# Values estimated by a neural network for known or invented materials

[an ML model of the study of a defect (r2SCAN, against HSE06's band edges)] Li2HgSnTe4 (I-4), interstitial H (remark: further charges may be stable): mid-gap defect formation energy in the most favourable chemical-potential limit = 1.53 eV
[ML-r2SCAN with HSE06 band edges] orthorhombic MgTe2O5 (Pbcn), interstitial H, growth conditions giving the lowest defect formation energy (remark: further charges may be stable): formation energy (E_F = E_g/2) = 1.05 eV
[an ML model of the study of a defect (r2SCAN, against HSE06's band edges)] hexagonal SiC (P63mc), Cu at the Si position (remark: further charges may be stable): mid-gap defect formation energy in the most favourable chemical-potential limit = 4.73 eV
[ML-r2SCAN with HSE06 band edges] tetragonal Cu2GaBS4 (I-4), Sm at the Cu position, growth conditions giving the lowest defect formation energy (remark: further charges may be stable): formation energy (E_F = E_g/2) = 4.72 eV
[ML-r2SCAN with HSE06 band edges] monoclinic Pb2(TeCl4)F2 (C2/c), Al at the Cl position, growth conditions giving the lowest defect formation energy (remark: further charges may be stable): formation energy (E_F = E_g/2) = 3.81 eV
[an ML model of the study of a defect (r2SCAN+rVV10, against HSE06's band edges)] BiCu2SbS4 (Pmc21), Fe on Bi's site (remark: further charges may be stable): mid-gap defect formation energy in the most favourable chemical-potential limit = 0.98 eV
[ML-r2SCAN with HSE06 band edges] orthorhombic Mg3WN4 (Pmn21), interstitial Co, growth conditions giving the lowest defect formation energy (remark: further charges may be stable): formation energy (E_F = E_g/2) = 3.80 eV
[ML-r2SCAN with HSE06 band edges] monoclinic Cd3Se2S (Cc), Al at the Se position, growth conditions giving the lowest defect formation energy (remark: further charges may be stable): formation energy (E_F = E_g/2) = 2.46 eV
[ML-r2SCAN with HSE06 band edges] monoclinic NaMnB5O9 (P21/c), Be at the B position, growth conditions giving the lowest defect formation energy (remark: further charges may be stable): formation energy (E_F = E_g/2) = -0.12 eV
[ML-r2SCAN with HSE06 band edges] Sr5V2N7 (P-1), C on N's site, in the growth that favours it most (remark: further charges may be stable): formation energy (E_F = E_g/2) = 1.16 eV
[ML-r2SCAN with HSE06 band edges] hexagonal La3CuSiS7 (P63), N at the S position, growth conditions giving the lowest defect formation energy (remark: further charges may be stable): formation energy (E_F = E_g/2) = 2.12 eV
[an ML model of the study of a defect (r2SCAN, against HSE06's band edges)] cubic ZnSe (F-43m), interstitial H (remark: further charges may be stable): mid-gap defect formation energy in the most favourable chemical-potential limit = 2.09 eV
[ML-r2SCAN+rVV10 with HSE06 band edges] rhombohedral MnGa15As15Te (R3m), vacant Te site, growth conditions giving the lowest defect formation energy (remark: further charges may be stable): formation energy (E_F = E_g/2) = 1.68 eV
[ML-r2SCAN with HSE06 band edges] tetragonal YTaO4 (I41/amd), Co at the Y position, growth conditions giving the lowest defect formation energy (remark: further charges may be stable): formation energy (E_F = E_g/2) = 1.37 eV
[an ML model of the study of a defect (r2SCAN+rVV10, against HSE06's band edges)] orthorhombic Ca5Sn2As6 (Pbam), Ge at the As position (remark: further charges may be stable): mid-gap defect formation energy in the most favourable chemical-potential limit = 0.51 eV
[an ML model of the study of a defect (r2SCAN+rVV10, against HSE06's band edges)] tetragonal PbSnTe2 (P4/mmm), interstitial Li (remark: further charges may be stable): mid-gap defect formation energy in the most favourable chemical-potential limit = 0.88 eV
[ML-r2SCAN+rVV10 with HSE06 band edges] rhombohedral ordered Ga0.5Al0.5Sb (R3m), O at the Sb position, growth conditions giving the lowest defect formation energy (remark: further charges may be stable): formation energy (E_F = E_g/2) = 3.21 eV
[ML-r2SCAN+rVV10 with HSE06 band edges] orthorhombic Ba2MgAs2 (Cmc21), K at the Ba position, growth conditions giving the lowest defect formation energy (remark: further charges may be stable): formation energy (E_F = E_g/2) = 0.46 eV
[an ML model of the study of a defect (r2SCAN+rVV10, against HSE06's band edges)] orthorhombic K3Na2La2Nb8Ag3I18 (Immm), interstitial H (remark: further charges may be stable): mid-gap defect formation energy in the most favourable chemical-potential limit = 1.02 eV
[ML-r2SCAN with HSE06 band edges] LaAgW2O8 (C2/m), O vacancy, in the growth that favours it most (remark: further charges may be stable): formation energy (E_F = E_g/2) = 2.83 eV
[an ML model of the study of a defect (r2SCAN+rVV10, against HSE06's band edges, with one trapped carrier's self-interaction removed)] monoclinic ordered Cd0.5Zn0.5Te0.25Se0.75 (C2), Ni at the Zn position (remark: further charges may be stable): mid-gap defect formation energy in the most favourable chemical-potential limit = 0.59 eV
[ML-r2SCAN with HSE06 band edges] triclinic Zn4SeSO2 (P-1), interstitial O, growth conditions giving the lowest defect formation energy (remark: further charges may be stable): formation energy (E_F = E_g/2) = 1.83 eV
[ML-r2SCAN with HSE06 band edges] Rb4Ag2BiSb (Amm2), Sb on Ag's site, in the growth that favours it most (remark: further charges may be stable): formation energy (E_F = E_g/2) = 0.99 eV
[an ML model of the study of a defect (r2SCAN+rVV10, against HSE06's band edges)] Er3Sc3S4Cl10 (P21), interstitial H (remark: further charges may be stable): mid-gap defect formation energy in the most favourable chemical-potential limit = 1.28 eV